Surrogate-model predictions

With ML-predicted r2SCAN, we obtain for Ru(i)^+2 in ZrO2 (monoclinic) an activation energy for migration of 3.61 eV. Calculations on the F_O substitutional defect in the first coordination shell of an extra C atom between lattice sites in o-HfO2 (space group Pca21) with ML-predicted HSE06 yield a defect-pair binding energy for F_O(+1) + C_i(0) → F_O–C_i(+1) of 0.24 eV. Calculations on N substituting for O and Sn at a site normally held by Al on neighbouring sites in α-Al2O3 (space group R-3c) with ML-predicted HSE06 (remark: shallow levels aren't counted) yield a position of the +4/+2 level above the VBM of 0.52 eV. With estimated HSE06, we obtain for substitutional germanium on the silicon sublattice paired with tin substituting for silicon in 3C-SiC a binding energy (positive if they attract) (between neutral defects) of -0.1 eV.